Within ML-r2SCAN+U, the barium magnesium sulfide Ba8Mg7S22 (space group C2/m) is found to have a predicted minimum direct band gap of 2.0 eV. Within ML-r2SCAN+rVV10, BaCu8Si2Sb6 (space group C2/c) is found to have a volume per atom of 20 A^3/atom.